## AgCl(100) on top of Cu₃NbS₄(100)
ML-r2SCAN+rVV10 with HSE06 band edges results
valence-band offset (AgCl minus Cu₃NbS₄): 0.01 eV

## BeF₂(101̄1) on top of AlP(110)
ML-r2SCAN+rVV10 with HSE06 band edges results
valence-band offset (BeF₂ minus AlP): -6.13 eV

## Sr₃V₂O₈(0001) on top of PdP₂O₆(210)
ML-r2SCAN+rVV10 with HSE06 band edges results
valence-band offset (Sr₃V₂O₈ minus PdP₂O₆): 0.45 eV

## K₂SiF₆(111) on top of SrS(100)
ML-r2SCAN+rVV10 with HSE06 band edges results
valence-band offset (K₂SiF₆ minus SrS): -5.52 eV

## Cs₂PbCl₆(111) on top of rhombohedral Al₂O₃(011̄2), coincidence cell 2
ML-r2SCAN+rVV10 with HSE06 band edges results
valence-band offset (Cs₂PbCl₆ minus Al₂O₃): -0.19 eV

## Fm-3m SrF2(111) on I4/mcm CaTe2(112), fit 2
ML-r2SCAN+rVV10 with HSE06 band edges results
valence-band offset (SrF₂ minus CaTe₂): -6.07 eV

## BiS₂(101̄) on top of cubic CdSe(100)
ML-r2SCAN+rVV10 with HSE06 band edges results
valence-band offset (BiS₂ minus CdSe): -0.02 eV

## Fd-3m ZnAl2S4(100) on Pnna BiTaO4(010)
ML-r2SCAN+rVV10 with HSE06 band edges results
valence-band offset (ZnAl₂S₄ minus BiTaO₄): -0.21 eV